Machine-learning estimates, not calculations

ML-r2SCAN+rVV10 run on tetragonal MgSiAs2(001) on cubic CsCl(100) finished: interface separation energy = 1 J/m²
ML-r2SCAN+rVV10 run on CsCl-type PrCd(110) on hexagonal Tm(0001) finished: interface separation energy = 2.1 J/m²
ML-r2SCAN+rVV10 run on hexagonal YGa2(0001) on cubic TmAu(111) finished: interface separation energy = 2.4 J/m²
ML-r2SCAN+rVV10 run on hexagonal Cd(10-11) on orthorhombic ZrSi(010) finished: interface separation energy = 1.8 J/m²
ML-r2SCAN+rVV10 run on Mo-terminated Mo3Si(001) with a Pt(001) overlayer (remark: this method has passed no lab check, and failed one on pairs that react) finished: work of interfacial separation per unit area = 5.1 J/m²
ML-r2SCAN+rVV10 run on rhombohedral BaSiF6(10-10) on tetragonal Zr3GeO8(001) finished: interface separation energy = 0.5 J/m²
ML-r2SCAN+rVV10 run on monoclinic ZrTe3(10-1) on cubic BaO(100) (remark: this method failed a lab check: work of separation) finished: interface separation energy = 0.6 J/m²
ML-r2SCAN+rVV10 run on Pm-3m NbRh3(110) on R-3m NaHF2(11-20) (remark: this method failed a lab check: work of separation) finished: interface separation energy = 0.9 J/m²
ML-r2SCAN+rVV10 run on P-3m1 Ag2F(10-10) on R-3c Cr2O3(01-12) (remark: this method failed a lab check: work of separation) finished: interface separation energy = 1.5 J/m²
ML-r2SCAN+rVV10 run on monoclinic Lu2WO6(100) on cubic LaN(100) finished: interface separation energy = 1.5 J/m²
ML-r2SCAN+rVV10 run on P63/m Nb3S4(10-10) on Pnma BaBr2(100) (remark: this method failed a lab check: work of separation) finished: interface separation energy = 0.8 J/m²
ML-r2SCAN+rVV10 run on hexagonal Ti(0001) on cubic AlAs(111)B (remark: this method failed a lab check: work of separation) finished: interface separation energy = 3.5 J/m²